Neural-network predictions

Bi1 S2 Tl1 (R-3m); ML-HSE06 with spin-orbit coupling; estimated energy band gap: 0.40 eV
MgRu(SeO4)2 (C2/m); ML-HSE06; estimated energy band gap: 2.56 eV